Task: estimate the ML-DFT-r2SCAN result for monoclinic calcium hafnium nitride (Ca5Hf2N6) (space group C2/c, #15).
Answer: effective mass of electrons 0.50 m₀

Q: What does ML-DFT-r2SCAN give for monoclinic CsF12O12RbSc6Se4 (space group C2/c, #15)?
A: The estimated E_gap is 4.85 eV.